Within ML-DFT-r2SCAN, LaCs3O4 [P42/m, tetragonal] is found to have an estimated bandgap volume deformation potential α_V of -1.65 eV.